None of the values below was calculated or measured; each is a machine-learned estimate of what the named method would yield. Some random noise has been added.

As for the Ru(0001)/LiAlO2(100) (γ-LiAlO2 structure) junction incorporating 13.5 Si atoms per square nanometre (remark: this method failed a lab check: a work of adhesion's change between two substrates), the work of separation with ML-predicted r2SCAN+rVV10 comes out at 0.8 J/m2.
For a system consisting of an extra B atom between lattice sites and an interstitial Pd atom side by side in fluorite CeO2, the ML-predicted HSE06 pair dissociation energy (energy needed to split the neutral pair into isolated neutral defects) is 0.3 eV.
ML-predicted HSE06 defect-defect binding energy for a substitutional Be atom paired with O on a host lattice site at nearest-neighbour distance in Ge (remark: all defects neutral): 1.24 eV.
Method: ML-predicted HSE06; property: association energy (energy released on pairing, with all species neutral); structure: B occupying one Ge site and interstitial Zn on neighbouring sites in germanium; value: about 1.10 eV.
The ML-predicted HSE06 defect binding energy (pair and separate parts all uncharged, positive means bound) for an extra Pd atom between lattice sites adjacent to the Li interstitial in AlN (P63mc) is 2.0 eV.
For the neutral binding energy (referenced to the two isolated neutral defects, positive if pairing is favoured) of a defect pair in rutile TiO2 with Te occupying one O site next to substitutional H on the O site, ML-predicted HSE06 yields 0.0 eV.
In the case of the first-neighbour pair formed by the B adatom and Zr substituting for Te in monolayer MoTe2 (remark: all defects neutral), the binding energy from ML-predicted HSE06 is 1.8 eV.
Based on ML-predicted HSE06, the sequential binding energy (energy with which the preformed neutral cluster holds one further neutral interstitial) for germanium containing an extra Li atom between lattice sites attached to a dopant-vacancy complex of composition Se3V is estimated at about 1.5 eV.
The ML-predicted HSE06 data give the binding energy (neutral pair relative to its separate neutral parts, positive if bound) for the O-on-Si substitution and Na on a host lattice site in adjacent positions in the silicon lattice as 3.9 eV.
When the N_Si substitutional defect at the Si(110) face beneath a layer of Nb3Sn (remark: an idealized interface) is treated with ML-predicted r2SCAN, the interface segregation energy is -2.93 eV.
Going by ML-predicted r2SCAN, the segregation energy (energy change on moving the dopant from inside the semiconductor to its most stable interface site) for the Os (hcp)/Ge(111) heterointerface hosting an interstitial Zn atom (remark: an idealized interface) should be about -1.6 eV.
Result for a monovacancy with one As and one Mg substituted in its first shell in Ge, ML-predicted HSE06 level, total binding energy (energy released on assembling the neutral cluster from isolated neutral defects): 3.7 eV.
Within the ML-predicted HSE06 approximation, the total vacancy-dopant binding energy for a monovacancy with two S and two Si substituted in its first shell in Ge (remark: all defects neutral) takes the value about 4.1 eV.
At the ML-predicted HSE06 level, the defect-pair binding energy (all species neutral, positive for attraction) for a defect pair in BAs (F-43m) with the Li_i defect next to Al occupying one B site is 0.73 eV.
Result for substitutional Bi on the Si site at the interface of Al (fcc) on Si(110) (remark: an idealized interface), ML-predicted r2SCAN level, segregation energy (minimum dopant energy over interface sites minus its energy within the semiconductor): about -1.48 eV.
What does ML-predicted r2SCAN give for the interface segregation energy (lowest-energy interface site minus semiconductor bulk site) of Sc at an interstitial site at the EuSi2 (ThSi2 type)/Si(001) interface (remark: an idealized interface)? -2.4 eV.
The pair binding energy (energy of the isolated neutral defects minus that of the neutral pair) for a single Be atom replacing Si and one Se atom in place of a host Si atom in adjacent positions in the Si lattice, according to ML-predicted HSE06, is about 2.7 eV.
Evaluating the binding energy (drop in energy from two distant neutral defects to one neutral pair) for a pair of adjacent defects in zinc-blende GaAs comprising the Br_As substitutional defect and Ti occupying one Ga site with ML-predicted HSE06 gives about 1.1 eV.
